Machine-learning estimates, not calculations

* Ti3AlN(110) [Pm-3m]/SrSe(100) [Fm-3m] interface: ML-predicted r²SCAN+rVV10 (remark: this method failed a lab check: work of separation) interfacial work of separation 1.2 J m-2
* TaS3(10-2) [P2_1/m]/CaO(100) [Fm-3m] interface: ML-predicted r²SCAN+rVV10 (remark: this method failed a lab check: work of separation) interfacial work of separation 0.3 J m-2
* CaCO3(10−14) (calcite type)–Ce(001) interface: ML-predicted r²SCAN+rVV10 (remark: this method failed a lab check: a work of adhesion's change between two substrates) interfacial work of separation 0.8 J m-2
* Ta(110) [Im-3m]/V6Si5(011) [Ibam] interface: ML-predicted r²SCAN+rVV10 interfacial work of separation 4.3 J m-2
* Fm-3m HfC(100) on Fm-3m ScSe(100): ML-predicted r²SCAN+rVV10 interfacial work of separation 1 J m-2
* Mg(0001) on Mo2C(101) (ζ-Fe2N structure): ML-predicted r²SCAN+rVV10 (remark: this method has passed no lab check, and failed one on pairs that react) interfacial work of separation 2.6 J m-2
* I4/mmm ZrAl3(101) on Cmcm VB(010): ML-predicted r²SCAN+rVV10 interfacial work of separation 4.1 J m-2
* MoO2(100) [P4_2/mnm]/Bi2Se3(0001) [R-3m] interface: ML-predicted r²SCAN+rVV10 (remark: this method failed a lab check: work of separation) interfacial work of separation 0.2 J m-2
* Pd(100) [Fm-3m]/Bi2SiO5(100) [Cmc2_1] interface: ML-predicted r²SCAN+rVV10 (remark: this method failed a lab check: work of separation) interfacial work of separation 1.6 J m-2
* K(110) on MgF2(110) (rutile structure): ML-predicted r²SCAN+rVV10 (remark: this method failed a lab check: a work of adhesion's change between two substrates) interfacial work of separation 0.4 J m-2
* Cmc21 WP2(021) on P6222 TaGe2(10-11): ML-predicted r²SCAN+rVV10 interfacial work of separation 2.1 J m-2
* Ag3AsSe3(11-20) [R3c]/SnS(100) [Pnma] interface: ML-predicted r²SCAN+rVV10 interfacial work of separation 0.4 J m-2
* Zr5Si3(10-10) [P6_3/mcm]/LaScO3(001) [Pnma] interface: ML-predicted r²SCAN+rVV10 (remark: this method failed a lab check: work of separation) interfacial work of separation 2.4 J m-2
* LaCd(110) [Pm-3m]/TlInSe2(110) [I4/mcm] interface: ML-predicted r²SCAN+rVV10 (remark: this method failed a lab check: work of separation) interfacial work of separation 1.9 J m-2
* P4/mbm Ta3B2(100) on Fd-3m Fe3O4(111): ML-predicted r²SCAN+rVV10 interfacial work of separation 3.9 J m-2
* ErMg(110) [Pm-3m]/Zr2Se(100) [Pnnm] interface: ML-predicted r²SCAN+rVV10 interfacial work of separation 1.9 J m-2
* V(100) [Im-3m]/AlAs(100) [F-43m] interface: ML-predicted r²SCAN+rVV10 (remark: this method failed a lab check: work of separation) interfacial work of separation 3 J m-2
* LaH2(110) [Fm-3m]/Mg3Sb2(0001) [P-3m1] interface: ML-predicted r²SCAN+rVV10 (remark: this method failed a lab check: work of separation) interfacial work of separation 1.3 J m-2
* Pm-3n W(100) on Pm-3m LaCd(100): ML-predicted r²SCAN+rVV10 interfacial work of separation 3.2 J m-2
* In(101) [I4/mmm]/LaYO3(001) [Pnma] interface: ML-predicted r²SCAN+rVV10 (remark: this method failed a lab check: work of separation) interfacial work of separation 0.9 J m-2
* Cu(111) [Fm-3m]/AgGaS2(101) [I-42d] interface: ML-predicted r²SCAN+rVV10 (remark: this method failed a lab check: work of separation) interfacial work of separation 1.5 J m-2
* Pm-3m SrMg(100) on P-3m1 Ta2C(01-11): ML-predicted r²SCAN+rVV10 interfacial work of separation 2.2 J m-2
* HfH2(101) [I4/mmm]/CuS2(110) [Pa-3] interface: ML-predicted r²SCAN+rVV10 interfacial work of separation 2.8 J m-2
* Ni3C(01-12) [R-3c]/Dy(10-11) [P6_3/mmc] interface: ML-predicted r²SCAN+rVV10 interfacial work of separation 3.9 J m-2